Estimated by a model fitted to DFT

We ran ML-estimated r2SCAN on interstitial Se diffusion in HfO2 [P21/c] (monoclinic, charge +2) and found that its migration barrier is 2.79 eV.